NbB2 (10-11)/Ni3Si (110) by ML-r2SCAN+rVV10 (remark: this method failed a lab check) -> interfacial work of separation 4.18 J m-2
Im-3m Li(110) on F-43m ZnS(110) by ML-r2SCAN+rVV10 (remark: this method failed a lab check) -> interfacial work of separation 1.46 J m-2
Bi2O3 (11-1)/Pt2Si (100), coincidence cell 3 by ML-r2SCAN+rVV10 (remark: this method failed a lab check) -> interfacial work of separation 1.15 J m-2
Li (100)/AlN (10-10) by ML-r2SCAN+rVV10 (remark: this method failed a lab check) -> interfacial work of separation 1.68 J m-2
YGa2 (10-11)/Na3As (0001) by ML-r2SCAN+rVV10 (remark: this method failed a lab check) -> interfacial work of separation 0.73 J m-2
Ta2O5 (100)/triclinic HfZrO4 (001) [baddeleyite (001)] by ML-r2SCAN+rVV10 (remark: this method failed a lab check) -> interfacial work of separation 2.92 J m-2
cubic ZnS (110)/SrN2O6 (100) by ML-r2SCAN+rVV10 (remark: this method failed a lab check) -> interfacial work of separation 0.30 J m-2
Ag (110)/AgScO2 (0001) by ML-r2SCAN+rVV10 (remark: this method failed a lab check) -> interfacial work of separation 2.00 J m-2
Mg2Si (111)/AlInP2 (112) [zincblende (110)] by ML-r2SCAN+rVV10 (remark: this method failed a lab check) -> interfacial work of separation 0.83 J m-2
ZrSiO4 (100)/NdB6 (111) by ML-r2SCAN+rVV10 (remark: this method failed a lab check) -> interfacial work of separation 1.25 J m-2
Fd-3m YRh2(110) on Pm-3m Ca3BiN(110) by ML-r2SCAN+rVV10 (remark: this method failed a lab check) -> interfacial work of separation 1.99 J m-2
Pnma SrZrO3(001) on P3221 SiO2(01-11) by ML-r2SCAN+rVV10 (remark: this method failed a lab check) -> interfacial work of separation 2.35 J m-2
Im-3m W(100) on R-3m Bi2Te3(0001) by ML-r2SCAN+rVV10 (remark: this method failed a lab check) -> interfacial work of separation 2.54 J m-2
Au (100)/ZrSe3 (001) by ML-r2SCAN+rVV10 (remark: this method failed a lab check) -> interfacial work of separation 0.82 J m-2
PtTe (0001)/NdGa2 (10-12), coincidence cell 4 by ML-r2SCAN+rVV10 (remark: this method failed a lab check) -> interfacial work of separation 1.58 J m-2
In5Cl9 (10-11)/hexagonal MoTe2 (0001) by ML-r2SCAN+rVV10 (remark: this method failed a lab check) -> interfacial work of separation 0.18 J m-2